Provenance: each value below was estimated by a machine-learned model emulating the named method, and none was calculated or measured. Some random noise has been added.

Our ML-DFT-r2SCAN estimate of the interfacial dopant segregation energy for the Ti interstitial placed at the ErBi-on-Si(110) interface (remark: an idealized interface) is -1.2 eV.
Note that the ML-DFT-r2SCAN segregation energy (final minus initial energy as the dopant leaves the semiconductor interior for the best interface site) for the TiSi/Ge(110) heterointerface hosting P on a host lattice site (remark: an idealized interface) is -2.23 eV.
This section concerns the B-on-Si substitution at the boundary between Si(001) and a film of BaGe (remark: an idealized interface), whose best-site segregation energy in ML-DFT-r2SCAN is -0.25 eV.
As for one Se atom in place of a host Si atom in the interfacial region of WGe2/Si(001) (remark: an idealized interface), the segregation energy (energy change on moving the dopant from inside the semiconductor to its most stable interface site) with ML-DFT-r2SCAN comes out at about -1.8 eV.
The ML-DFT-r2SCAN value of the best-site segregation energy for the Fe_i defect in the interfacial region of Ca5Ge3 (relaxed from COD 1525750)/Ge(001) (remark: an idealized interface) is about -1.8 eV.
Method: ML-DFT-r2SCAN; property: solute segregation energy (energy with the dopant at its preferred interface site less that with it in the semiconductor); structure: one P atom in place of a host Si atom in the interfacial region of Sn (white tin)/SiGe(110) (remark: an idealized interface); value: -1.2 eV.
With exchange and correlation described by ML-DFT-r2SCAN, the best-site segregation energy (interface minus semiconductor interior) for a single C interstitial placed at the PdGa-on-Si(001) interface (remark: an idealized interface) is -1.9 eV.
Estimated segregation energy (negative when the best interface site is more stable than a site inside the semiconductor) for an extra Mo atom between lattice sites at the interface that Si(001) forms with a-Y2O3 (remark: an idealized interface; a learned potential made the glass) (ML-DFT-r2SCAN): about -0.1 eV.
Checked the ML-DFT-r2SCAN interface segregation energy for a substitutional Mg atom at the buried interface of Sn-covered Ge(111) (remark: an idealized interface) and got -0.9 eV.
